Formula, Space group, System, Functional, Result
monoclinic Ce2NiS4 (30-1) surface, P21/m, -, ML-RPBE, DFT-RPBE adsorption energy E_ads of H -0.06 eV
Cu4Mn3Al, I4/mmm, (114) surface, an ML model of the study of adsorption in HSE06 (starting from r2SCAN's structures), energy of adsorption of CO from the Heyd–Scuseria–Ernzerhof (HSE06) functional -1.14 eV
orthorhombic Hf3B4 (100) surface, Immm, -, ML-RPBE, DFT-RPBE adsorption energy E_ads of H -1.05 eV
trigonal ordered Mg0.2Zn0.8Te (11-20) surface, P3m1, -, ML-r2SCAN, r2SCAN-calculated adsorption energy E_ads for H2O -0.94 eV
monoclinic barium thiosilicate (Ba2SiS4), P21/m, (10-1) face, ML-r2SCAN, r2SCAN-calculated adsorption energy E_ads for CH3 1.95 eV
trigonal CaNiSbO(PO4)2 (01-11) surface, P-3, -, an ML model of the study of adsorption in HSE06+D4 (starting from r2SCAN's structures), hydrogen adsorption energy E_ads at the HSE06-D4 level -1.25 eV
Hf4GeC2, Cmcm, (010) surface, an ML model of the study of adsorption in HSE06 (starting from r2SCAN's structures), energy of adsorption of CO from the Heyd–Scuseria–Ernzerhof (HSE06) functional -2.75 eV
tetragonal MgZr2Cu (001) surface, P4mm, -, ML-r2SCAN, adsorption energy E_ads of H at the r2SCAN level -0.51 eV
tetragonal Au7CdGe2 (114) surface, I4/mmm, -, ML-RPBE, E_ads of OH (RPBE) 0.32 eV
rhombohedral Ca2Pt3Al (01-18) surface, R-3m, -, ML-RPBE, E_ads of CO (RPBE) -1.45 eV
cubic ordered GaSb0.125As0.875 (110) surface, F-43m, -, an ML model of the study of adsorption in HSE06 (starting from r2SCAN's structures), oxygen adsorption energy calculated with the HSE06 hybrid functional 0.99 eV
HfTi5N5, C2/m, (010) surface, an ML model of the study of adsorption in HSE06+D4 (starting from r2SCAN's structures), ΔE_ads(CH3) at the HSE06-D4 level -0.03 eV
tetragonal Y7Mg3Al6In3Ag5 (001) surface, I4/mmm, -, an ML model of the study of adsorption in HSE06 (starting from r2SCAN+rVV10's structures), hydrogen adsorption energy calculated with the HSE06 hybrid functional -0.34 eV
hexagonal Co3S (10-10) surface, P63/mmc, -, an ML model of the study of adsorption in HSE06 (starting from r2SCAN's structures), energy of adsorption of CO from the Heyd–Scuseria–Ernzerhof (HSE06) functional -1.56 eV
rhombohedral UHfTa2N4 (01-18) surface, R3m, -, ML-r2SCAN, r2SCAN-calculated adsorption energy E_ads for CO -2.09 eV
hexagonal Ra2ThAu6 (10-13) surface, P6/mmm, -, an ML model of the study of adsorption in HSE06+D4 (starting from r2SCAN's structures), hydrogen adsorption energy E_ads at the HSE06-D4 level -0.44 eV
tetragonal V2Ru3In (001) surface, P4/mmm, -, ML-r2SCAN, r2SCAN-calculated adsorption energy E_ads for NH3 -0.52 eV
triclinic La3TaCo2Te6 (-111) surface, P-1, -, ML-RPBE, DFT-RPBE adsorption energy E_ads of O -1.21 eV
Cu3Ga, P63/mmc, (10-10) surface, ML-RPBE, DFT-RPBE adsorption energy E_ads of O 0.86 eV
ZnPtAs, P63/mmc, (20-21) surface, an ML model of the study of adsorption in HSE06 (starting from r2SCAN's structures), oxygen adsorption energy calculated with the HSE06 hybrid functional 1.15 eV
MgRu2Si, Cmcm, (010) surface, ML-r2SCAN, r2SCAN-calculated adsorption energy E_ads for NH3 -0.86 eV
TbFeO2, R-3m, (01-12) surface, ML-RPBE, E_ads of COOH (RPBE) -0.80 eV
Eu2PdGe, Amm2, (010) surface, ML-r2SCAN, adsorption energy E_ads of F at the r2SCAN level -2.66 eV
cubic scandium (Sc), Fm-3m, (111) face, an ML model of the study of adsorption in HSE06+D4 (starting from r2SCAN's structures), hydrogen adsorption energy E_ads at the HSE06-D4 level -1.37 eV
RaRu2H2, I4/mmm, (100) surface, an ML model of the study of adsorption in HSE06 (starting from r2SCAN's structures), hydrogen adsorption energy calculated with the HSE06 hybrid functional -0.58 eV
rhombohedral KBa3Hf2Nb2O12 (0001) surface, R-3m, -, ML-RPBE, DFT-RPBE adsorption energy E_ads of O 1.07 eV
orthorhombic Mg12Ba7Al2 (001) surface, Cmmm, -, ML-r2SCAN, r2SCAN-calculated adsorption energy E_ads for OOH 1.54 eV
orthorhombic AgAsSe (100) surface, Pbcn, -, ML-r2SCAN, adsorption energy E_ads of H at the r2SCAN level 0.77 eV
orthorhombic Mg11Ir4In9 (131) surface, Cmmm, -, ML-RPBE, DFT-RPBE adsorption energy E_ads of N -0.17 eV
cubic RuFe3Sn8 (210) surface, Pm-3m, -, ML-RPBE, DFT-RPBE adsorption energy E_ads of S -0.77 eV
NNbAs, Pnma, (210) surface, an ML model of the study of adsorption in HSE06+D4 (starting from r2SCAN+rVV10's structures), ΔE_ads(CO) at the HSE06-D4 level -1.07 eV
cubic HfNiRhGa (111) surface, F-43m, -, ML-RPBE, DFT-RPBE adsorption energy E_ads of C 2.36 eV